# Learned estimates of DFT results for possibly hypothetical materials (not calculations)

At the ML-r2SCAN + spin-orbit coupling level, AgBS<sub>2</sub> [R-3m] shows a SOC-induced conduction-band spin splitting of 0.0 meV.

According to ML-r2SCAN, RuAc<sub>6</sub>O<sub>12</sub> [R3m] has a largest site-resolved magnetic moment of 1.18 μB.

According to ML-r2SCAN+rVV10 and r2SCAN, Sc<sub>2</sub>Mg<sub>3</sub>Y<sub>4</sub>Te<sub>12</sub> [Immm] has a hole Fröhlich coupling constant of 1.08.

At the ML-r2SCAN+rVV10 level, Fe(110) on Mo2B(101) (CuAl2 structure) (remark: this method failed a lab check) shows a work of adhesion (capped at twice the metal surface energy) of 4.77 J m⁻².